1. beta-Ti, Ir as a dilute alloying solute: ML-r²SCAN dissolution energy from the elemental solute -2.08 eV
2. As$_{31}$Sb$_{15}$S$_{54}$ glass (at.%): ML-r²SCAN+rVV10 (remark: a learned potential made the glass) dens. 3.61 g cm⁻³
3. ErAs(100) [Fm$\bar{3}$m] on a BaO(100) [Fm$\bar{3}$m] substrate: ML-r²SCAN+rVV10 (remark: this method failed a lab check) work of separation 0.96 J/m^2
4. Rh2Cu2Zn3 [Ibam]: ML-r²SCAN estimated band gap 0.00 eV
5. Sc-Ni-Pt compound Sc$_{2}$NiPt$_{3}$ [Cmmm, No. 65]: ML-r²SCAN formation energy per atom -1.04 eV per atom
6. CsCa$_{3}$Re$_{2}$Nb$_{2}$O$_{12}$ (110) [P$\bar{4}$m2, No. 115]: ML-r²SCAN E$_{surf}$ 1.16 J/m^2
7. gallium bismuth selenide Ga$_{7}$Bi$_{7}$Se$_{22}$ [R$\bar{3}$m, No. 166]: ML-r²SCAN+rVV10 modulus of rigidity (G) 15.7 GPa
8. aluminum indium gallium nitride Al$_{4}$InGa$_{7}$N$_{12}$ [Cc, No. 9]: ML-r²SCAN bulk modulus B$_{0}$ 194 GPa
9. amorphous Co67Ni15Si18: ML-r²SCAN (remark: a learned potential made the glass) dens. 8.11 g cm⁻³
10. Mg-Nb-Cr compound MgNbCr$_{2}$ [Cmcm, No. 63], neutral missing Nb atom ($\mathrm{v_{Nb}}$), Nb-rich conditions: ML-r²SCAN formation enthalpy 2.50 eV
11. Hf-Sn compound HfSn$_{2}$ [P6/mmm, No. 191], (10$\bar{1}$0) surface plane: ML-r²SCAN+rVV10 E$_{vac}$ − E$_{F}$ 4.26 eV
12. CaNi2P2 [I4/mmm]: ML-r²SCAN bulk resistivity at room temperature 15.8 μΩ-cm
13. cesium magnesium zinc chloride CsMgZnCl$_{5}$ [C2/c, No. 15], (001) surface plane: ML-r²SCAN+rVV10 E$_{surf}$ 0.23 J/m^2
14. sodium selenide Na$_{2}$Se [Fm$\bar{3}$m, No. 225], interstitial H ($\mathrm{H_{i}}$): ML-r²SCAN+rVV10 with HSE06 band edges (remark: further charges may be stable) trap level E$_{t}$ − E$_{v}$ (+/0) 1.72 eV
15. Cd(0001) on BeAl2O4(101) (olivine structure): ML-r²SCAN+rVV10 (remark: this method failed a lab check) work of separation 0.67 J/m^2
16. cerium molybdenum oxide Ce$_{4}$MoO$_{10}$ [R$\bar{3}$m, No. 166]: ML-r²SCAN+U m$_{h}$* 5.0 m₀
17. P4/nmm SrTiN2(001) on I4/mmm Ba2ZrO4(001): ML-r²SCAN+rVV10 with HSE06 band edges ΔE$_{v}$ (SrTiN$_{2}$ relative to Ba$_{2}$ZrO$_{4}$) 2.07 eV
18. PtGe$_{2}$(110) [Pnnm] on a CuAl(001) [C2/m] substrate: ML-r²SCAN+rVV10 (remark: this method failed a lab check) work of separation 2.28 J/m^2
19. pucherite (BiVO$_{4}$), substitutional Pb impurity at the Bi site ($\mathrm{Pb_{Bi}}$), at the allowed chemical potentials that minimize its formation energy: ML-r²SCAN with HSE06 band edges (remark: further charges may be stable) formation energy with the Fermi level at midgap 0.44 eV
20. Hf-Ir-In compound Hf$_{4}$IrIn$_{5}$ [P4/mmm, No. 123]: ML-r²SCAN bulk modulus B$_{0}$ 114 GPa
21. Nb-Ru-Cu compound NbRu$_{2}$Cu [Fm$\bar{3}$m, No. 225]: ML-r²SCAN estimated band gap 0.00 eV
22. Cs2PtSSe [Imm2]: ML-r²SCAN+rVV10 m$_{h}$* 1.24 m₀
23. a-SiO$_{2}$/a-HfO$_{2}$ interface with B–Nb oxide interlayer (cation ratio 75:25): ML-r²SCAN (remark: a learned potential made the glass; this method failed a lab check; the HfO2 is largely crystalline) threshold voltage shift -0.137 V
24. rubidium iron titanium oxide RbFeTi$_{3}$O$_{8}$ [Cm, No. 8]: ML-r²SCAN+U estimated band gap 2.73 eV